Task: estimate the ML model of a learned potential result for amorphous Ga23Te10Ge5S62.
Answer: density 3.27 g/cm³

Task: estimate the ML-r²SCAN+U and HSE06 result for NiTb2SrO5 (Immm, orthorhombic).
Answer: electronic permittivity 4.02

Task: estimate the ML model of a dielectric-dependent hybrid+SOC result for the LaScO3/SrZr0.25Ge0.75O3 heterojunction, pseudomorphic on NdScO3(001) (remark: this method failed a lab check).
Answer: hole barrier from the first layer into the second -0.07 eV

Task: estimate the ML-DFT (r2SCAN) result for PrZnAsO (P4/nmm) (remark: without LO-TO splitting).
Answer: top optical phonon 458 cm⁻¹

Q: What does ML-DFT (r2SCAN) give for TaGeTe (P4/nmm, tetragonal)?
A: The shear modulus is 26.8 GPa.

Q: What does ML-DFT (r2SCAN) give for MoSi3/a-HfO2, with 2 O/nm² at the interface (remark: a learned potential made the glass)?
A: The unrelaxed work of separation is 2.46 J/m².

Q: What does ML-r²SCAN+rVV10 with HSE06 band edges give for a Bi2SiO5 (100)/PbSe (110) stack, coincidence cell 2?
A: The valence offset (film less substrate) is -2.77 eV.

Q: What does ML-hybrid DFT (HSE06) give for substitutional oxygen on the phosphorus site (OP) in Rb2SiP2 (Ibam, orthorhombic) (remark: further charges may be stable)?
A: The transition level above valence band (0/-1) is 1.66 eV.

Task: estimate the ML-r²SCAN+rVV10 with HSE06 band edges result for C2/c Pd5B2(100) on P63/mmc K3As(0001), fit 2 (remark: this method failed a lab check).
Answer: electron barrier -0.07 eV

Q: What does ML-r²SCAN+rVV10 give for CaH2 (100) on top of hexagonal CdS (11-20) (remark: this method failed a lab check)?
A: The work of separation is 0.93 J/m².

Q: What does ML-r²SCAN with HSE06 band edges give for YPt2 on ZnS (001) (remark: this method failed a lab check)?
A: The electron barrier is 0.88 eV.

Task: estimate the ML-r²SCAN+rVV10 with HSE06 band edges result for the HfSiS/ML GeS contact (remark: this method failed a lab check).
Answer: electron barrier 1.54 eV

Q: What does ML-r²SCAN+rVV10 with HSE06 band edges give for a bcc W (100) contact to CaGe2O5 (10-1) (remark: this method failed a lab check)?
A: The electron barrier is 1.04 eV.

Task: estimate the ML-HSE06+SOC result for MgS/In0.4375Ga0.5625P on GaAs0.75P0.25(001) (remark: this method failed a lab check).
Answer: electron barrier from the first layer into the second -0.37 eV

Q: What does ML-hybrid DFT (HSE06) give for VNaSe4 (Cm, monoclinic)?
A: The predicted band gap is 0.98 eV.

Task: estimate the ML-DFT (r2SCAN) result for Sc2GeS (Pmmn, orthorhombic).
Answer: shear modulus 56 GPa

Task: estimate the ML-PBEsol+U result for AgW2P4O14 (P-1, triclinic).
Answer: electronic permittivity 3.45

Task: estimate the ML-DFT (r2SCAN) result for Ta0.55Al0.32Si0.13O1.29N0.55 glass (remark: a learned potential made the glass).
Answer: static dielectric constant 15.2

Task: estimate the ML-hybrid DFT (HSE06) result for PaLi3Se4 (P2/c, monoclinic).
Answer: predicted band gap 2.32 eV

Q: What does ML-r²SCANh give for Mg2MnC3N6 (P-3m1, trigonal)?
A: The energy of formation is -0.56 eV per atom.

Q: What does ML-DFT (r2SCAN) give for Mg2Ge3O8 (C2/m)?
A: The static permittivity is 9.1.

Task: estimate the ML-r²SCAN on a learned potential's paths result for La_i diffusion in Ta2La5O12 (C2/m, monoclinic) (ion charge: 3, path: the easiest).
Answer: migration barrier 2.10 eV

Q: What does ML-DFT (r2SCAN) give for PdPb2 on CdTe(110)?
A: The interface energy is 0.41 J/m².

Q: What does ML-DFT (r2SCAN) give for the (02-21) surface plane of CoFe7ZnGe2 (R-3m, rhombohedral)?
A: The work function is 4.29 eV.

Task: estimate the ML-DFT (r2SCAN) result for Ti2AlC on CdZnTe2 (001).
Answer: interface energy -0.16 J/m²

Q: What does ML-RPBE give for the (111) surface plane of Fe2ScB2C (I4/mmm, tetragonal)?
A: The adsorption energy of S by RPBE is -1.92 eV.

Task: estimate the ML-r²SCAN with HSE06's shift result for amorphous La94Al6 oxide (remark: a learned potential made the glass; this method failed a lab check).
Answer: predicted Tauc gap 4.93 eV

Q: What does ML-r²SCAN+rVV10 with HSE06 band edges give for AgMg(110) on Si3N4(0001) (β-silicon nitride structure)?
A: The electron barrier is 3.55 eV.

Q: What does ML-r²SCAN+rVV10 give for Nb2O5-SiO2 glass (molar ratio 83.5:16.5) (remark: a learned potential made the glass)?
A: The Young's modulus is 63 GPa.

Task: estimate the ML-r²SCAN+rVV10 with HSE06 band edges result for CuPd(110) on CaTiO3(001) (orthorhombic perovskite structure).
Answer: electron barrier 0.56 eV

Task: estimate the ML-r²SCAN+rVV10 result for Pu3Li4Sr2RbBr20 (C2/c, monoclinic).
Answer: mean electron mass 32 electron masses

Task: estimate the ML-DFT (r2SCAN) result for titanium monosilicide (Pnma, orthorhombic).
Answer: mean linear thermal expansion at 300 K 8.1 ppm/K